# Machine-learning estimates for materials that may not exist (not calculations)

## Ag5AlSn2 [P31m], (10-11) surface
ML-r2SCAN meta-GGA results
work function Φ: 4.37 eV

## cubic MgTe2(100) contacted by cubic Nb3Al2C(110)
ML-r2SCAN+rVV10 with HSE06 band edges results
remark: this method failed a lab check
electron Schottky barrier: 0.95 eV

## AlAs/GaAs0.8125Sb0.1875 on InP(001)
ML-HSE06 with spin–orbit coupling results
remark: this method failed a lab check
valence-band offset (AlAs minus GaAs0.8125Sb0.1875): -0.71 eV

## HfSi/AlN(000-1) stack
ML-r2SCAN meta-GGA results
interface energy per unit area: 2.31 J m⁻²